Machine-learned estimates follow: all values approximate what the named method would give, and none is a calculation or measurement. Some random noise has been added.

The ML-predicted hybrid DFT (HSE06) binding energy of the complex (isolated defects minus complex) for neutral pair from neutral constituents for a complex of substitutional Nb and substitutional Y in silicon is 3.4 eV.
Applied to the N_Si substitutional defect at the interface that Si(111) forms with ZrCu$_{5}$ (remark: an idealized interface), ML-predicted DFT (r2SCAN) gives the segregation energy per atom (most stable interface position minus a position inside the semiconductor) as -3.1 eV.
Density functional theory with ML-predicted hybrid DFT (HSE06) puts the complex binding energy (positive means attraction) for neutral defects for the vanadium interstitial neighboring sodium incorporated on the gallium sublattice in zinc-blende gallium phosphide at 3.0 eV.
For a system consisting of the (W_i + Nb_Si) complex in 3C-SiC, the ML-predicted hybrid DFT (HSE06) binding energy (neutral pair from neutral constituents, positive = bound) is about 1.5 eV.
ML-predicted DFT (r2SCAN) predicts the solute segregation energy (energy with the dopant at its preferred interface site less that with it in the semiconductor) for palladium at an interstitial site in the interfacial region of Ir/Si(110) (remark: an idealized interface) to be about -1.5 eV.
As for a single magnesium atom replacing Ge at the interface that Ge(001) forms with Mo (remark: an idealized interface), the interfacial segregation energy with ML-predicted DFT (r2SCAN) comes out at -1.9 eV.
For the bulk-to-interface transfer energy (dopant energy at the best interface site minus that in the semiconductor) of the a-Ga$_{2}$O$_{3}$/Si(001) heterointerface hosting germanium substituting for Si (remark: an idealized interface; a learned potential made the glass), ML-predicted DFT (r2SCAN) yields -0.1 eV.
[ML-predicted r2SCAN+rVV10] The relaxed separation energy per unit area for Au(111) in contact with Ta$_{2}$Si(112) across an interface containing 3.4e14 chlorine atoms per square centimetre (remark: this method has passed no lab check, and failed one on pairs that react) is about 0.8 J/m2.
Going by ML-predicted hybrid DFT (HSE06), the E<sub>bind</sub> for neutral defects (> 0 is attractive) for the Sr<sub>Ge</sub>–Hf<sub>i</sub> center in diamond-cubic germanium (Fd-3m) should be 2.60 eV.
